tetragonal Cs<sub>2</sub>NaGdHF<sub>5</sub> (I4mm) / ML-r²SCAN / total (electronic + ionic) dielectric constant 8.3
Ti36CuSbTe36 (P-6m2) / ML-r²SCAN / shear modulus μ 54 GPa
Au3Lu on amorphous SiO2 / ML-r²SCAN (remark: a learned potential made the glass) / unrelaxed W<sub>sep</sub> 0.76 J m-2
RhAs on GaAs (001) / ML-r²SCAN / interfacial energy per unit area (γ<sub>int</sub>) 0.89 J m-2
rhombohedral In<sub>6</sub>WO<sub>12</sub> (R-3) / ML-r²SCAN / total (electronic + ionic) dielectric constant 36.3
orthorhombic B<sub>3</sub>Pt<sub>2</sub>Ga<sub>9</sub>(121) surface (Immm) / ML-r²SCAN / workfunction 4.48 eV
tetragonal GdRu<sub>2</sub>Ge<sub>2</sub>(105) surface (I4/mmm) / ML-r²SCAN / surface formation energy 1.60 J m-2
amorphous Ge20As9Sb11Se34S26 / ML-r2SCAN+D3 (remark: a learned potential made the glass) / formation energy -0.18 eV atom⁻¹
Sm3NbO7 (P21212) / ML-r²SCAN / CBM effective mass 2.66 m₀
BaHf0.75Ti0.25O3/Ca0.5Pb0.5SnO3 on LSAT(001) / an ML model of a dielectric-dependent hybrid + spin-orbit coupling (remark: this method failed a lab check) / ΔE<sub>v</sub> (first layer relative to the second layer) -1.04 eV
triclinic Ta<sub>2</sub>RuO<sub>6</sub>Br (P-1) / ML-HSE06 with spin-orbit coupling where it matters, over all directions / CBM effective mass 1.45 m₀
C<sub>49</sub>-TiSi<sub>2</sub> on AlGaN<sub>2</sub> (000-1) / ML-r²SCAN / interfacial energy per unit area (γ<sub>int</sub>) 0.62 J m-2
Hf24O47 (P2) / ML-r2SCAN+rVV10 / shear modulus μ 91 GPa
orthorhombic Mg<sub>5</sub>Al<sub>3</sub>Zn<sub>4</sub>Rh<sub>10</sub> (Pmma) / ML-r²SCAN / predicted energy band gap 0.00 eV
AuCa/a-HfSiO<sub>4</sub> interface, interfacial oxygen 4.5 nm⁻² / ML-r²SCAN (remark: a learned potential made the glass) / unrelaxed W<sub>sep</sub> 2.13 J m-2
rhombohedral Rh<sub>4</sub>Ge<sub>3</sub>Sb<sub>6</sub>Se<sub>3</sub> (R-3), Sb-site Al (Al<sub>Sb</sub>) / ML-HSE06 (remark: further charges may be stable) / acceptor ionization energy (0/-1) 0.06 eV
hexagonal NaCdAs (P6<sub>3</sub>mc), As-site Sb (Sb<sub>As</sub>) / ML-DD-RSH-CAM (remark: further charges may be stable) / acceptor ionization energy (0/-1) 0.95 eV
rhombohedral MnIn<sub>2</sub>GeO<sub>6</sub> (R-3) / ML-HSE06 / predicted energy band gap 2.13 eV
K (110) bonded to InTaO<sub>4</sub> (010) / ML-r2SCAN+rVV10 (remark: this method failed a lab check) / separation work 1.04 J m-2
triclinic C<sub>17</sub>H<sub>15</sub>NO<sub>4</sub> (P1), O-site F (F<sub>O</sub>), growth conditions most conducive to defect formation / ML-r2SCAN with HSE06 band edges (remark: further charges may be stable) / energy of defect formation with the Fermi level at the gap centre 1.50 eV
a-Si<sub>34.3</sub>Al<sub>6.5</sub>O<sub>20.7</sub>N<sub>38.5</sub> / ML-r²SCAN (remark: a learned potential made the glass) / static dielectric constant 7.6
amorphous Ni69P20Si11 / ML-r²SCAN (remark: a learned potential made the glass) / density 7.47 g/cm^3
ZnAl<sub>2</sub>S<sub>4</sub> (111)/hexagonal BN (0001), coincidence cell 2 / ML-r2SCAN+rVV10 with HSE06 band edges / ΔE<sub>v</sub> (film relative to the substrate) 1.59 eV
K2HfI4Cl2 (C2/m) / ML-r2SCAN+rVV10 / hole effective mass 0.95 m₀
triclinic CaMn<sub>2</sub>Sb<sub>2</sub>F<sub>17</sub> (P-1) / ML-r2SCAN+U+rVV10 and HSE06 / total (electronic + ionic) dielectric constant 5.25
Y3PtAg2 (P-3m1) / ML-r²SCAN / shear modulus μ 31.0 GPa
Fd-3m Mg2GeO4(110) on I4/mmm La2O2Te(103) / ML-r2SCAN+rVV10 (remark: this method failed a lab check) / ideal work of separation (W<sub>sep</sub>) 1.62 J m-2
amorphous Al52Zn48 oxide / ML-r2SCAN+rVV10 (remark: a learned potential made the glass) / formation energy -2.51 eV atom⁻¹
amorphous germanium-arsenic-tellurium-selenium (9 at.% Ge, 30 at.% As, 23 at.% Te and 38 at.% Se) / an ML model of a learned potential / density 4.58 g/cm^3
monoclinic GdICl<sub>2</sub> (P2<sub>1</sub>/m) / ML-r2SCAN+U+rVV10 / shear modulus μ 12.3 GPa
a-Bi<sub>21</sub>Ba<sub>15.5</sub>Te<sub>5.5</sub>O<sub>58</sub> / ML-r2SCAN with HSE06's shift (remark: a learned potential made the glass; this method failed a lab check) / predicted Tauc optical gap 3.26 eV
Tl2PtO3 (Cm), (010) surface / ML-r²SCAN / surface formation energy 0.50 J m-2